the VYO₄ (110) surface (C2/m, #12) (from the bulk band edges) was studied in ML-HSE06 hybrid DFT, where its ionization energy equals 7.82 eV.
Within ML-HSE06 hybrid DFT, the (0001) surface of PdHf2O6 (R-3m) (from the bulk band edges) is found to have an ionization energy of 8.63 eV.
Within ML-HSE06 hybrid DFT, the (010) surface of Cs2SnSe3 (Pmmm) (from the bulk band edges) is found to have an ionization energy of 4.42 eV.
the Ca₅Sn₂P₆ (120) surface (Pbam, #55) (from the bulk band edges) was studied in ML-HSE06 hybrid DFT, where its ionization energy equals 3.40 eV.
the LiOCN (010) surface (Pnma, #62) (from the bulk band edges) was studied in ML-r2SCAN meta-GGA, where its ionization energy equals 6.59 eV.
the 2H delafossite CuCoO₂ (213̄0) surface (from the bulk band edges) was studied in ML-HSE06 hybrid DFT, where its ionization energy equals 5.82 eV.
Within ML-r2SCAN meta-GGA, the AlBO₃ (111) surface (P2₁/c, #14) (from the bulk band edges) is found to have an ionization energy of 8.12 eV.
the CdP₂ (001) surface (P4₃2₁2, #96) (from the bulk band edges) was studied in ML-r2SCAN meta-GGA, where its ionization energy equals 4.83 eV.